A fitted model's guesses for materials that may not exist (not first-principles results)

ML-r²SCAN run on KZr(HAsO4)(AsO4) [P2/c] finished: modulus of rigidity = 24.2 GPa